Surrogate-model predictions

hexagonal La2O3, Sn(i) carrying total charge +2 / ML-predicted HSE06 / activation energy for migration 1.19 eV
Ir (space group Fm-3m), Ba_Ir–V_Ir complex, fcc / ML-r2SCAN / hopping barrier for long-range diffusion 2.85 eV
ZrO2 (space group P42/nmc), Zn atom at an interstitial site carrying total charge +2, tetragonal / surrogate r2SCAN / diffusion barrier 1.68 eV
germanium, Se_Ge bound to a nearest-neighbour Ge vacancy, q = -2 / ML-estimated HSE06 / migration barrier 1.39 eV
ZnO, Co interstitial [+1], wurtzite / estimated r2SCAN / rate-limiting migration barrier 0.69 eV
diamond, Pd(i)^+2 / ML-estimated r2SCAN / migration barrier 2.14 eV
ZnSe (space group F-43m), interstitial Au atoms, q = +1, zinc-blende / surrogate HSE06 / migration barrier 0.46 eV
YOF, interstitial W atom with charge +2, rhombohedral / estimated r2SCAN / energy barrier for diffusion (excluding formation) 1.76 eV